Crystal & Space group & Theory & Remark & Estimated bandgap [eV] \\
\hline
Si(SeO3)2 & #205 & ML-r2SCAN meta-GGA & - & 4.95 \\
Fe3VMo & #10 & ML-r2SCAN meta-GGA & - & 0.00 \\
K6La15Y7Ge2S32 & #5 & ML-r2SCAN meta-GGA & - & 0.84 \\
NiTiP2 & #129 & ML-r2SCAN meta-GGA & - & 0.00 \\
Gd9Cu7Ge2S7O14 & Cmm2 & ML-r²SCANh & - & 2.62 \\
DyMgCu4 & #216 & ML-r2SCAN meta-GGA & 4f levels left out & 0.00 \\
Mn2RhV9 & #166 & ML-r2SCAN meta-GGA & - & 0.00 \\
elpasolite Cs2KLuF6 & - & ML-r²SCAN+rVV10 & - & 7.00 \\
NaCaCoF6 & #163 & ML-r2SCAN meta-GGA & - & 2.14 \\
CuCdMn2O6 & #12 & ML-r²SCAN+U & - & 1.63 \\
Sc13Os9Te3 & Pm & ML-r2SCAN meta-GGA & - & 0.00 \\
Hf4TaRu5 & #123 & ML-r2SCAN meta-GGA & - & 0.00 \\
Y4GaNi6SnSb2Pt6 & R-3m & ML-r2SCAN meta-GGA & - & 0.00 \\
ν-EuBO3 & - & ML-r2SCAN meta-GGA & - & 0.25 \\
MnCoNi4 & #12 & ML-r2SCAN meta-GGA & - & 0.00 \\
BiSc3S6 & #160 & ML-r²SCAN+rVV10 & - & 1.57 \\